# ML estimates for known or invented materials (not first-principles results)

At the ML-r2SCAN level, Ag2Mo3Te3O16 [C2] shows an average LO phonon energy of 43.3 meV.